Rough figures, taken from calculations and perturbed at random.

In approximate PBE0, the (2+/+) charge transition level above the VBM associated with the (Ge_Al–Ti_Al) defect complex in α-Al2O3 (R-3c) is 3.67 eV.
Our approximate hybrid DFT (HSE06) estimate of the (2+/0) charge transition level above the VBM for the (Al_Si–F_C) defect complex in 4H-SiC is about 1.5 eV.
In this work, the (3+/2+) charge transition level above the VBM for interstitial H next to interstitial O in alpha-Al2O3 (R-3c) (remark: the host may rearrange around H_i–O_i(+3)) at the approximate hybrid DFT (HSE06) level is 0.31 eV.
Density functional theory with approximate PBE0 puts the (+/0) charge transition level above the VBM for the (C_O–Zr_Si) defect complex in low quartz (SiO2) (remark: the host may rearrange around C_O–Zr_Si(+1)) at about 3.4 eV.
For a system consisting of the (Si_Hf–F_i) defect complex in m-HfO2 (remark: some electrons of Si_Hf–F_i(-3) may be the host's own; Si_Hf–F_i can rearrange into a lower defect), the approximate DFT (r2SCAN) (-/3-) charge transition level above the VBM is about 4.75 eV.
When F on O's site next to interstitial H in ZrSiO4 (I41/amd) is treated with approximate DFT (r2SCAN), the (2+/0) charge transition level above the VBM is 3.58 eV.
At the approximate hybrid DFT (HSE06) level, the (+/2-) charge transition level above the VBM for the (Si_Ga–Va_Ga) defect complex in monoclinic Ga2O3 (remark: the host may rearrange around Si_Ga–v_Ga(+1); Si_Ga–v_Ga can rearrange into a lower defect) is 1.9 eV.
